Within ML-DFT (r2SCAN), Ti24Ga6IrAu (space group Pmmm) is found to have a width of the photon-energy range with hyperbolic dispersion of 0.00 eV.
orthorhombic AuCu₆Zn₅ (space group Immm) was studied in ML-DFT (r2SCAN), where its density of states at the Fermi level equals 0.25 per eV per atom.
Ca2AuGa (space group Amm2) was studied in ML-DFT (r2SCAN), where its real dielectric function ε_1(633 nm) equals -7.
monoclinic InK₃O₈Sb₂ (space group C2/m) was studied in ML-r2SCAN shifted to the HSE06 gap, where its direct absorption coefficient at 589 nm equals 0 per μm.
Within ML-DFT (r2SCAN), orthorhombic Np₃O₁₀Ru₂ (space group Pna2₁) is found to have a cohesive energy per atom of 6.3 eV atom⁻¹.
Al3BO6 (space group Cmc21) was studied in ML-DFT (r2SCAN), where its maximum energy harvesting figure of merit equals 5.6 GPa.
tetragonal SSc₃Se₂ (space group I4/mmm) was studied in ML-r2SCAN+rVV10, where its visible light transmittance of a 10 nm film equals 72 %.
Na4U3NpAs8 (space group R-3m) was studied in ML-DFT (r2SCAN), where its ab-plane hole mass equals 3.1 m_e.
Within ML-DFT (r2SCAN), rhombohedral AgAu₂PtSc₄ (space group R-3m) is found to have a total density of states (TDOS) at E_F of 0.6 per eV per atom.
Within ML-DFT (r2SCAN), trigonal SVY₆ (space group P321) is found to have a total density of states (TDOS) at E_F of 0.7 per eV per atom.
A (105)-oriented surface of tetragonal Ba₈F₂OSb₄ (space group I4/mmm) (from the bulk band edges) was studied in ML-r2SCAN+rVV10, where its CBM depth below vacuum equals 1.6 eV.
tetragonal CuIn₂La₃ (space group P4/mmm) was studied in ML-DFT (r2SCAN), where its interband contribution to ε_2 at 5 eV equals 7.0.